Machine-learning estimates, not calculations

formula, space group, case, functional, result
monoclinic HfO2, -, V_Hf defect in the first coordination shell of Mn at an interstitial site, ML-predicted HSE06, binding energy when E_F lies at the conduction band's bottom 0.45 eV
zinc-blende GaAs, -, substitutional Y on the Ga site immediately neighbouring Ta occupying one Ga site, ML-estimated HSE06, neutral binding energy 0.11 eV
cubic Y2O3, Ia-3, zinc on the yttrium site paired with an yttrium vacancy, estimated HSE06, equilibrium binding energy at the conduction band's bottom -1.07 eV
"Hf0.5Zr0.5O2 in hafnia's polar orthorhombic form, with Hf and Zr in alternate (001) planes", -, C_O-Sr_Hf pair, ML-HSE06, E_B (neutral) 5.07 eV
cubic GaSb, -, complex of Ga substituting for Sb and Ta substituting for Ga, estimated HSE06, pair binding energy (Ga_Sb(-2) + Ta_Ga(0) → Ga_Sb–Ta_Ga(-2)) 0.23 eV
wurtzite BeO, -, interstitial Na immediately neighbouring the Zn_Be substitutional defect, ML-predicted HSE06, binding energy (Fermi level at mid-gap) 0.07 eV
germanium, -, Cr on Ge's site next to interstitial Cu, ML-estimated HSE06, binding energy (positive if they attract) (Cr_Ge(0) + Cu_i(+1) → Cr_Ge–Cu_i(+1)) 0.28 eV
beta-Ga2O3, -, Si at an O site next to Zn in place of one Ga atom, ML-estimated HSE06, fixed-charge binding energy for Si_O(+4) + Zn_Ga(-1) → Si_O–Zn_Ga(+3) 2.38 eV